Machine-learning estimates, not calculations

formula	method	remark	work of separation [J/m²]
rhombohedral Ge4As2Te7(0001) grown on rhombohedral B(01-12)	ML-estimated r2SCAN+rVV10	-	2.21
I41md TaAs(001) on Fm-3m LaSe(100)	ML-estimated r2SCAN+rVV10	-	2.11
fcc Pt(110) grown on orthorhombic Ru5Si3(110)	ML-estimated r2SCAN+rVV10	-	5.12
cubic LaNi2(110) grown on cubic TiC(100)	ML-estimated r2SCAN+rVV10	-	2.79
Nb(110)/zircon-type ZrSiO4(101) interface	ML-estimated r2SCAN+rVV10	this method failed a lab check: a work of adhesion's change between two substrates	1.79
tetragonal Ta2B(211) grown on bcc Na(110)	ML-estimated r2SCAN+rVV10	-	1.38
hexagonal Zr5Si3(10-10) grown on orthorhombic ZrSi(010)	ML-estimated r2SCAN+rVV10	-	3.46
Pm-3m RuAl(110) on R-3m SrSn2As2(0001)	ML-estimated r2SCAN+rVV10	-	1.73
cubic NdSe(100) grown on tetragonal Ta2Ni(110)	ML-estimated r2SCAN+rVV10	-	2.65
Imma BaAg2(011) on C2/m NbSb2(10-1)	ML-estimated r2SCAN+rVV10	-	1.25
P63/mmc Er(0001) on P63/mmc Mo2GaC(10-12)	ML-estimated r2SCAN+rVV10	-	3.71
orthorhombic Hf3AlN(001) grown on monoclinic Ni3Sn4(001)	ML-estimated r2SCAN+rVV10	-	2.79
hexagonal Nb5N6(10-10) grown on monoclinic Pd7Se2(10-1)	ML-estimated r2SCAN+rVV10	-	3.13
antifluorite Na2O(110) grown on orthorhombic Ag2GeO3(001)	ML-estimated r2SCAN+rVV10	-	1.47
bcc Na(110) grown on orthorhombic RuSb2(110)	ML-estimated r2SCAN+rVV10	this method failed a lab check: work of separation	1.12
hexagonal Hf(10-10) grown on hexagonal TaB2(0001)	ML-estimated r2SCAN+rVV10	-	6.93